Machine-learning estimates, not calculations

{"formula": "3C-SiC", "case": "Lu_C–V_C complex carrying total charge -1", "xc": "surrogate r2SCAN", "migration barrier [eV]": 5.13}
{"formula": "o-HfO2", "sg": "Pca21", "case": "Sn_Hf-Y_Hf complex", "xc": "ML-estimated HSE06", "binding energy (positive if they attract) (between neutral defects) [eV]": 0.16}